The following values are all machine-learning estimates of the named functional's results, rather than calculations or measurements. Some random noise has been added.

Method: ML-estimated r²SCAN; property: segregation energy (minimum dopant energy over interface sites minus its energy within the semiconductor); structure: interstitial Nb placed at the K-on-SiGe(110) interface (remark: an idealized interface); value: -2.2 eV.
If ML-estimated r²SCAN is used for an extra Cl atom between lattice sites sitting between the TiNi3 film and the Si(111) surface (remark: an idealized interface), the resulting interface segregation energy (lowest-energy interface site minus semiconductor bulk site) is about -4.3 eV.
Going by ML-estimated r²SCAN, the best-site segregation energy for an interface between Yb and Ge(110) containing an extra H atom between lattice sites (remark: an idealized interface) should be -1.3 eV.
For a system consisting of a single Ti interstitial at the interface between YGa6 and Si(100) (remark: an idealized interface), the ML-estimated r²SCAN interfacial segregation energy (energy at the preferred interface site, taking the semiconductor interior as zero) is -0.6 eV.
Modelling an interstitial Ta atom in the interfacial region of Pd5B2 (relaxed from COD 1525620)/Si(100) (remark: an idealized interface) with ML-estimated r²SCAN, one finds that the segregation energy (dopant energy at the best interface site minus that inside the semiconductor) is -2.3 eV.
Our ML-estimated r²SCAN estimate of the best-site segregation energy for the C interstitial at the junction of Sb (arsenic type) and Si(100) (remark: an idealized interface) is about -0.7 eV.
Note that the ML-estimated r²SCAN bulk-to-interface segregation energy for a substitutional Si atom at the interface between Tl (hcp) and Ge(110) (remark: an idealized interface) is 0.2 eV.
Estimated dopant segregation energy (positive if the dopant prefers the semiconductor interior to every interface site) for an interstitial Pd atom in the interfacial region of Lu5Si3/Ge(100) (remark: an idealized interface) (ML-estimated r²SCAN): -2.2 eV.
For Nb on Si(100) with an extra F atom between lattice sites at the interface (remark: an idealized interface), the solute segregation energy (energy with the dopant at its preferred interface site less that with it in the semiconductor) expected from ML-estimated r²SCAN is -1.3 eV.
The ML-estimated r²SCAN prediction for the dopant segregation energy (best interface site relative to the semiconductor interior, negative if the interface is preferred) of a single Sc interstitial at the interface that Si(100) forms with Y2Au (relaxed from COD 2018284) (remark: an idealized interface) is -1.4 eV.
Based on ML-estimated r²SCAN, the interfacial segregation energy for TiGe2 (C54) on Ge(111) with the Mg-on-Ge substitution at the interface (remark: an idealized interface) is estimated at -1.30 eV.
We report the ML-estimated r²SCAN dopant segregation energy (best interface site relative to the semiconductor interior, negative if the interface is preferred) for an interface between LaSn3 (relaxed from COD 5910073) and Si(100) containing the Te-on-Si substitution (remark: an idealized interface) as -2.1 eV.
As for Al substituting for Si where Ru2Si (Co2Si type) meets SiGe(100) (remark: an idealized interface), the segregation energy (energy change on moving the dopant from inside the semiconductor to its most stable interface site) with ML-estimated r²SCAN comes out at -1.2 eV.
Property: interfacial segregation energy; system: a single Sc interstitial where Mo3Ge (A15) meets Ge(111) (remark: an idealized interface); ML-estimated r²SCAN value: -1.74 eV.
For the segregation energy of a single Mg atom replacing Ge at the boundary between Ge(110) and a film of YSi (remark: an idealized interface), ML-estimated r²SCAN yields -1.04 eV.
